Machine-learning estimates, not calculations

Ge on In's site next to S on O's site in bixbyite In2O3 was studied in estimated HSE06, where its binding energy of the pair in charge state +5 equals -0.56 eV. Within ML-r2SCAN, C migration by the interstitial mechanism in AlAs (F-43m) (zinc-blende, charge -1) is found to have a long-range migration barrier of 1.01 eV.